Machine-learning estimates, not calculations

α-Al2O3, W substituting for Al as a nearest neighbour of the Mg_Al substitutional defect by ML-HSE06 -> binding energy (positive if they attract) (Fermi level at the conduction band's bottom) -0.9 eV
4H-SiC [P63mc], nearest-neighbor pair of tin in place of one carbon atom and a N_C substitution by ML-predicted HSE06 -> binding energy (positive if they attract) (N_C(+1) + Sn_C(0) → N_C–Sn_C(+1)) 0.27 eV
MgO [Fm-3m], C_O substitutional defect next to P at a site normally held by O by surrogate HSE06 -> binding energy with pair and constituents neutral 2.29 eV
zinc-blende InP, Ti on In's site next to interstitial K by ML-predicted HSE06 -> energy gain upon Ti_In(+1) + K_i(+1) → Ti_In–K_i(+2) -0.23 eV
crystalline InGaZnO4, with Ga and Zn ordered in rows, Fe on the Ga site next to Y on the Zn site by estimated HSE06 -> binding energy (positive if they attract) (Fe_Ga(0) + Y_Zn(+1) → Fe_Ga–Y_Zn(+1)) 0.1 eV
wurtzite ZnO [P63mc], 1NN complex of Zn at an interstitial site with Sr substituting for Zn by ML-HSE06 -> pair binding energy for a Fermi level at mid-gap 0.38 eV
zircon-type HfSiO4, complex of Re on the Si site and the O vacancy by ML-HSE06 -> binding energy (positive if they attract) (between neutral defects) 1.68 eV
β-Si3N4, Al_Si-O_i complex by estimated HSE06 -> binding energy (attraction positive) for Al_Si(0) + O_i(+1) → Al_Si–O_i(+1) 0.81 eV
zinc-blende ZnS [F-43m], C on the Zn site paired with Cd replacing a Zn atom by surrogate HSE06 -> binding energy (positive if they attract) (C_Zn(+2) + Cd_Zn(0) → C_Zn–Cd_Zn(+2)) 0.33 eV
silicon, complex of a magnesium atom occupying a silicon site and a nickel interstitial by ML-predicted HSE06 -> binding energy of the +1 complex 1.22 eV
molybdenite (MoS2) [P63/mmc], single Se atom replacing S paired with the Sb-on-Mo substitution at nearest-neighbour distance by surrogate HSE06 -> neutral complex dissociation energy -0.06 eV
ferroelectric orthorhombic HfO2, nearest-neighbor pair of interstitial O and a Na_i interstitial by ML-estimated HSE06 -> energy gain upon Na_i(+1) + O_i(-2) → Na_i–O_i(-1) 0.75 eV
2H-WSe2, complex of Ga substituting for W and K at an interstitial site at nearest-neighbour separation by ML-estimated HSE06 -> neutral binding energy 1.84 eV
α-GaN, P_N-O_i complex by surrogate HSE06 -> neutral complex dissociation energy 0.3 eV
m-ZrO2, zirconium atom occupying an oxygen site next to an extra, interstitial copper atom by ML-estimated HSE06 -> equilibrium binding energy at mid-gap 0.2 eV
SiGe, ordered as zinc blende (the real alloy is random), nearest-neighbour pair of the Fe_i defect and an extra O atom between lattice sites by ML-HSE06 -> neutral-state association energy 0.39 eV
HfZrO4 [Pc], fluorine atom at an interstitial site beside calcium at a hafnium site, an ordered alloy by ML-estimated HSE06 -> complex binding energy for total charge -1 1.62 eV
fluorite CeO2, Sc on Ce's site next to a vacancy of Ce by surrogate HSE06 -> binding energy for Sc_Ce(-1) + v_Ce(-2) → Sc_Ce–v_Ce(-3) 0.42 eV
wurtzite AlN, Li on Al's site next to Sn on Al's site by ML-predicted HSE06 -> complex binding energy with E_F at mid-gap 1.21 eV
zinc-blende GaAs, F replacing an As atom paired with S in place of one As atom by ML-estimated HSE06 -> binding energy evaluated at the conduction band's bottom 1.06 eV
diamond-cubic Ge, As_Ge substitution next to Te in place of one Ge atom by surrogate HSE06 -> neutral complex dissociation energy 0.29 eV
bulk hexagonal BN, H_i defect paired with the Be_i defect at nearest-neighbour distance by ML-predicted HSE06 -> binding energy (positive if they attract) (Be_i(0) + H_i(-1) → Be_i–H_i(-1)) 0.63 eV
β-Ga2O3, nearest-neighbor pair of a gallium vacancy and carbon replacing an oxygen atom by ML-predicted HSE06 -> binding energy (positive if they attract) (between neutral defects) 5.95 eV
α-quartz SiO2, Na substituting for Si and Ga at a site normally held by Si side by side by ML-predicted HSE06 -> binding energy, neutral complex from neutral partners 2.12 eV